Machine-learning estimates (not first-principles results).

| Formula | Symmetry | Functional | Clamped-ion dielectric permittivity ε(∞) |
|---|---|---|---|
| Ba2MnTeO6 | Fm-3m, #225 | ML-r2SCAN+U and HSE06 | 4.03 |